Estimates, from a fitted model

# ML-estimated thermal conductivity κ [W/(cm K)]; ML-estimated volume per atom [Å^3]; ML-estimated θ_D [K]; ML-estimated heat of formation [eV atom⁻¹]
InAs3P2 = 0.0260, 22.2, 248, -0.11
monoclinic TbRbAs4O12 (P2_1) = 0.0243, 15.00, 346, -2.0
Rb0.99Cs0.01Cl = 0.0256, 35.9, 167, -2.3
ZrGaFe = 0.087, 16.06, 391, -0.49
NaBaBe2Au2O6F = 0.0211, 13.60, 306, -1.9
B3Y5O12 = 0.061, 12.26, 555, -3.6
KZnBi = 0.0211, 32.1, 171, -0.36
Mg0.4Hg0.6O = 0.0440, 13.70, 240, -1.5
LiY0.9Er0.1F4 = 0.0474, 11.94, 420, -4.1
Tm2Ru2O7 = 0.0356, 11.65, 457, -2.5
ZrAg4S4 = 0.00402, 21.4, 181, -0.66
tetragonal DySbSe2O (P4/nmm) = 0.0157, 22.1, 212, -1.7
Cmcm SrFe2Se3 = 0.0193, 23.6, 205, -1.0
GdNi0.98Ru0.02Sb = 0.0241, 21.3, 299, -0.9
K0.44Rb1.56PtSe2 = 0.0117, 28.9, 171, -1.0
HoInSe3 = 0.0111, 27.3, 189, -1.4
MnPO3 = 0.0374, 11.83, 469, -2.4
TlLiTe = 0.0063, 27.5, 130, -0.64
ZrBr4 = 0.0093, 33.3, 127, -1.6
tetragonal Sr2Ni6P5 (I4/mmm) = 0.187, 15.44, 356, -0.78
LiTmO2 = 0.052, 12.42, 430, -3.3
NaTlCl2 = 0.0067, 27.2, 171, -1.5
rhombohedral LiTl2I3 (R-3) = 0.00283, 35.9, 106, -0.9
SrCu2S2 = 0.0156, 18.63, 298, -1.1
tetragonal KAg4S3 (P4/mmm) = 0.0091, 21.7, 179, -0.40
OsGe2 = 0.061, 15.52, 383, -0.10
NCl3 = 0.0158, 25.0, 160, 0.09
BaMg(SiO3)2 = 0.0254, 13.14, 475, -3.3
Yb3Fe5B6O21 = 0.072, 9.96, 535, -2.6
Rh4Cl6O27 = 0.0302, 13.93, 276, -0.25
Ge3S0.742P2.968O0.22 = 0.0301, 21.7, 302, -0.23
Im-3 RuSb3 = 0.050, 23.7, 269, -0.23